| Compound | Method | γ_int [J m⁻²] |
|---|---|---|
| TaRh3–GaN(0001) interface | ML-r2SCAN meta-GGA | 1.71 |
| WSi2–ZnTe(110) interface | ML-r2SCAN meta-GGA | 2.12 |
| Hf4CuSi4–CdTe(001) interface | ML-r2SCAN meta-GGA | 0.67 |
| TaNi3 on ZnO(000-1) | ML-r2SCAN meta-GGA | 0.53 |
| RhO2–Ga2AsP(001) interface | ML-r2SCAN meta-GGA | -2.67 |
| Y3Au2–6H-SiC(0001) interface | ML-r2SCAN meta-GGA | 1.29 |
| LaGa2–Ge(100) interface | ML-r2SCAN meta-GGA | 0.20 |
| Au2Ga on Si(111), with segregated Y | ML-r2SCAN meta-GGA | -0.15 |
| TiRu–InAlAs2(001) interface | ML-r2SCAN meta-GGA | 1.03 |
| ReO3 on GaN(000-1) | ML-r2SCAN meta-GGA | -1.16 |
| Sb–BeTe(110) interface | ML-r2SCAN meta-GGA | 0.65 |
| Cr–AlGaAs2(110) interface | ML-r2SCAN meta-GGA | 1.71 |
| ErSb–diamond(111) interface | ML-r2SCAN meta-GGA | 3.41 |
| BeCo on 4H-SiC(000-1) | ML-r2SCAN meta-GGA | 1.13 |
| Cr3Ge–InGaAs2(001) interface | ML-r2SCAN meta-GGA | 1.66 |
| ErBi–InAlP2(001) interface | ML-r2SCAN meta-GGA | -0.14 |
| TaC–AlP(001) interface | ML-r2SCAN meta-GGA | 1.22 |
| Sc3Si5–ZnO(0001) interface | ML-r2SCAN meta-GGA | -4.64 |
| Ru2Si–AlAs(001) interface | ML-r2SCAN meta-GGA | 1.13 |
| ZrAg on Ge(111) | ML-r2SCAN meta-GGA | -0.78 |
| Ti3Au–CdS(0001) interface | ML-r2SCAN meta-GGA | -0.77 |
| Ta3B4–SiGe(100) interface | ML-r2SCAN meta-GGA | 1.70 |
| Pt5Ga3–Ge(110) interface | ML-r2SCAN meta-GGA | 0.27 |
| AuGa on GaN(0001) | ML-r2SCAN meta-GGA | 1.25 |